{"formula": "glassy Ga0.47Sn0.46Mg0.07Ox", "xc": "ML-r2SCAN+rVV10", "remark": "a learned potential made the glass", "Young's modulus [GPa]": 130}
{"formula": "amorphous La52Mg48 oxynitride with 45% N", "xc": "ML-r2SCAN+rVV10", "remark": "a learned potential made the glass", "Young's modulus [GPa]": 81}
{"formula": "glassy S–H (56 at.% S and 44 at.% H, mass density 1.738 g cm⁻³)", "xc": "ML-r2SCAN+rVV10", "remark": "a learned potential made the glass", "Young's modulus [GPa]": 18.6}
{"formula": "glassy ZnGeOx (Zn:Ge = 83:17)", "xc": "ML-r2SCAN+rVV10", "remark": "a learned potential made the glass", "Young's modulus [GPa]": 85}